Properties predicted by machine learning for known or invented materials

* IrFeNb3C2S5 (P4/mmm), (001) surface plane: ML-r²SCAN work function φ 5.35 eV
* Pt(111) bonded to NaTaO3(120) (orthorhombic perovskite structure): ML-r2SCAN+rVV10 (remark: this method failed a lab check) interfacial work of separation 0.84 J m-2
* Sn2Ga2Sr (P-3m1): ML-r²SCAN unscreened plasma frequency 3.27 eV
* InMg4Fe (C2/m): ML-r²SCAN unscreened plasma frequency 3.68 eV
* W5Ge3 (I4/mcm), (110) surface: ML-r²SCAN work function φ 4.69 eV
* R-3m CdCN2(11-20) on C2/m CuNbO3(110): ML-r2SCAN+rVV10 with HSE06 band edges valence band step from CuNbO3 to CdCN2 -0.12 eV
* MgB2Se4 (I-4), temperature: 300: ML-r2SCAN+rVV10 r2SCAN-BTE orientationally averaged lattice thermal conductivity at 300 K in the isotopically pure limit 8.5 W/m·K
* Mg/a-Al2O3: ML-r²SCAN (remark: a learned potential made the glass) unrelaxed W_sep 1.51 J m-2
* SnBaS3 (Pnma): ML-r²SCAN estimated band gap Eg 1.19 eV
* In0.5625Ga0.4375As0.875P0.125/Hg0.25Zn0.4375Cd0.3125S on GaAs(001): ML-HSE06 + SOC (remark: this method failed a lab check) conduction band step from In0.5625Ga0.4375As0.875P0.125 to Hg0.25Zn0.4375Cd0.3125S -0.15 eV
* bismuth(III) phosphate (BiPO4) (I4_1/amd), Cl on the O site (Cl_O), under the most favorable growth conditions for the defect: ML-r2SCAN with HSE06 band edges (remark: further charges may be stable) defect formation energy with EF halfway between the VBM and CBM 2.09 eV
* amorphous In51Si30Sn12Ga7 oxide: ML-r2SCAN with HSE06's shift (remark: a learned potential made the glass; this method failed a lab check) estimated Tauc gap 3.03 eV
* crystalline ZrTc/a-HfSiO4: ML-r²SCAN (remark: a learned potential made the glass; this method failed a lab check) effective metal work function 4.00 eV
* cavoite (V3CaO7): ML-r²SCAN modulus of rigidity 36.3 GPa
* La2Pt2Ce (P4/nmm), (201) surface plane: ML-r²SCAN surface energy 0.84 J m-2
* RbTmS2O8 (P2_1/m): ML-r²SCAN static dielectric constant 6.6
* Co2La3Ba2Ge5 (R-3m): ML-r2SCAN+rVV10 estimated band gap Eg 0.00 eV
* Cd3MgSiGe3P8 (P-1): ML-r²SCAN modulus of rigidity 36.5 GPa
* amorphous Y60Si29B11 oxide: ML-r2SCAN+rVV10 (remark: a learned potential made the glass) elastic modulus 98 GPa
* WCu2Te4 (P-42m): an ML model of an optimally tuned hybrid with spin-orbit coupling estimated band gap Eg 1.09 eV
* CaYScO4 (Cmcm), at 300 K: ML-r²SCAN isotopically pure lattice thermal conductivity 7.3 W/m·K
* Cu12Zn15Hf3Sb (P-3), (1-10) surface plane: ML-r2SCAN+rVV10 work function φ 4.42 eV
* GeICl3 (P2_1/m), (10-1) surface plane, from the bulk band edges: ML-HSE06 VBM depth below vacuum 7.70 eV
* La/AlGaSb2(001) interface: ML-r²SCAN areal energy density of the interface -3.19 J m-2
* amorphous Si52Al35Ta13 oxynitride with 35% N: ML-r²SCAN (remark: a learned potential made the glass) formation energy per atom -2.24 eV atom⁻¹
* NbNdCa2O6 (Pc), at a temperature of 300 K: ML-r²SCAN isotopically pure lattice thermal conductivity 1.75 W/m·K
* AlAuN2 (Pmc2_1), Si on the N site (Si_N): ML-HSE06 (remark: further charges may be stable) (+1/0) defect level above the top of the valence band 1.02 eV
* Al2ZnTeS3 (P1): ML-r2SCAN and r2SCAN+rVV10 static dielectric constant 8.2
* melt-quenched amorphous Sn0.71B0.29O0.851N0.669: ML-r2SCAN+rVV10 (remark: a learned potential made the glass) formation energy per atom -1.09 eV atom⁻¹
* In0.75Ga0.25P/In0.0625Ga0.9375As on GaAs(001): ML-HSE06 + SOC (remark: this method failed a lab check) valence band step from In0.0625Ga0.9375As to In0.75Ga0.25P -0.40 eV
* WMnMg2O6 (P1): ML-r²SCAN estimated band gap Eg 1.16 eV
* CsCaP (P4/nmm), (001) surface: ML-r²SCAN VBM depth below vacuum 1.90 eV